Rough figures, taken from calculations and perturbed at random

{"compound": "HfO2", "space_group": "Pca21", "system": "F on O's site next to Sr on Hf's site", "method": "approximate HSE06", "trap level Et − Ev (-/3-) [eV]": 5.85}